Rough figures, taken from calculations and perturbed at random

According to approximate HSE06, S on N's site next to interstitial H in wurtzite GaN has a binding energy (positive if they attract) (S_N(+1) + H_i(-1) → S_N–H_i(0)) of 0.91 eV.